Surrogate-model predictions

Compound & Space group & Method & Remark & Estimated band gap [eV] \\
\hline
trigonal MgGa$_{2}$Te$_{2}$SeS & P3 & ML-HSE & - & 2.35 \\
RuSbO₅ & P-1 & ML-HSE06+D3 & - & 1.87 \\
tetragonal KNaAgPS$_{4}$ & I$\bar{4}$ & ML-HSE & - & 3.11 \\
K2Ga(CO3)(PO4) & P21/m & ML-HSE06 with spin-orbit coupling & - & 6.18 \\
monoclinic KAcTiSe$_{4}$ & P2$_{1}$/m & ML-HSE & - & 2.60 \\
tetragonal NaTl$_{8}$SbTe$_{6}$ & I4/m & ML-HSE & - & 0.44 \\
monoclinic Zn$_{8}$Cd$_{8}$OTe$_{3}$S$_{12}$ & C2 & ML-DD-RSH-CAM with spin-orbit coupling & - & 2.16 \\
tetragonal Be$_{2}$TeS & P$\bar{4}$2c & ML-DD-RSH-CAM with spin-orbit coupling & - & 2.91 \\
C26H20MnAs10O4S2 & P-1 & ML-HSE & - & 2.35 \\
trigonal Ti$_{5}$As$_{2}$P$_{3}$I$_{5}$ & P$\bar{3}$ & ML-HSE & - & 0.07 \\
monoclinic In$_{4}$WO$_{5}$ & C2/m & ML-HSE & - & 0.00 \\
Li3SnNb20O32 & P1 & ML-HSE & - & 0.68 \\
C5H6BrNO4S & P3 & ML-HSE & - & 5.05 \\
monoclinic Mg$_{3}$PCl$_{2}$F & Pm & ML-HSE & - & 2.89 \\
monoclinic TlPbOI & C2/m & ML-HSE & - & 2.39 \\
Al2FeMoO6 & P63/mmc & ML-HSE & - & 1.70 \\
Si2CSn & C222 & ML-HSE06 with spin-orbit coupling & - & 0.03 \\
triclinic MgMnGa$_{2}$PdBr$_{12}$F$_{2}$ & P$\bar{1}$ & ML-HSE & - & 1.66 \\
Ga4N3F5 & Pc & ML-HSE & - & 3.35 \\
orthorhombic AgSbP & Ibam & ML-HSE & - & 0.00 \\
AgInGe2Se6 & Cc & ML-DD-r²SCANH with spin-orbit coupling & - & 2.23 \\
monoclinic K$_{2}$Cd$_{5}$SnTe$_{4}$Se$_{4}$ & C2/c & ML-HSE & - & 1.48 \\
orthorhombic Y$_{2}$Zr$_{2}$S$_{7}$ & Imm2 & ML-HSE & - & 1.17 \\
orthorhombic Mg$_{2}$YAlSe$_{5}$ & Cmc2$_{1}$ & ML-HSE & - & 2.62 \\
monoclinic Y$_{4}$Cu$_{2}$O$_{7}$ & C2/m & ML-HSE & - & 3.60 \\
triclinic SrMgSiO$_{4}$ & P$\bar{1}$ & ML-HSE & - & 6.00 \\
trigonal CsHfScSbTe$_{2}$ & P$\bar{3}$m1 & ML-HSE & - & 0.00 \\
rhombohedral Pd$_{6}$Rh$_{13}$ & R$\bar{3}$ & ML-HSE & - & 0.00 \\
monoclinic Cd$_{7}$Zn$_{24}$InPTe$_{31}$ & Cm & ML-HSEsol & - & 1.75 \\
rhombohedral Sm$_{6}$BeBr$_{12}$ & R$\bar{3}$ & ML-HSE & 4f levels left out & 0.77 \\
tetragonal Cu$_{14}$Si$_{14}$MoO$_{38}$ & P4/nmm & ML-HSE & - & 2.07 \\
cubic As$_{3}$Si$_{4}$O$_{3}$ & Im$\bar{3}$m & ML-HSEsol & - & 0.37 \\